{"compound": "Al₂InPt₈", "space_group": "#78", "method": "ML-r²SCAN", "interband ε2 (1 eV)": 43.7}
{"compound": "Mo₆Sc₂Ti", "space_group": "#2", "method": "ML-r²SCAN", "interband ε2 (1 eV)": 51.2}
{"compound": "Sn₄PdCa", "space_group": "#11", "method": "ML-r²SCAN", "interband ε2 (1 eV)": 57}
{"compound": "Ga₂Ru₃Sb", "space_group": "#63", "method": "ML-r²SCAN", "interband ε2 (1 eV)": 16.4}